Rough figures, taken from calculations and perturbed at random

Task: estimate the approximate hybrid DFT (HSE06) result for Zr at the In position adjacent to N at the O position in c-In2O3 (remark: N_O–Zr_In(+5) may not be converged; N_O–Zr_In(+3) has rearranged away from the named sites).
Answer: ε(3+/5+) − Ev 0.78 eV

Task: estimate the approximate hybrid DFT (HSE06) result for Si at the Hf position adjacent to C at the O position in ferroelectric orthorhombic HfO2.
Answer: ε(2+/4+) − Ev 2.82 eV

Task: estimate the approximate hybrid DFT (HSE06) result for an interstitial O atom adjacent to Be at the Si position in 4H-CSi (P63mc) (remark: Be_Si–O_i can rearrange into a lower defect).
Answer: ε(2-/-) − Ev 2.07 eV

Task: estimate the approximate hybrid DFT (HSE06) result for Sn on Ga's site next to W on In's site in InGaZnO4 (P2/m) (an ordered alloy) (remark: Sn_Ga–W_In(+3) can rearrange into a lower defect; Sn_Ga–W_In(+2) can rearrange into a lower defect).
Answer: ε(2+/3+) − Ev 1.84 eV